Approximate values from a learned model for possibly hypothetical materials (not first-principles results)

TiZr$_2$In in P4/mmm, #123 | ML-r²SCAN | B: 98 GPa
Ra$_2$LaAsO$_6$ in P4/nmm, #129 | ML-r2SCAN + spin-orbit coupling | electronic band gap at the r2SCAN+SOC level: 3.8 eV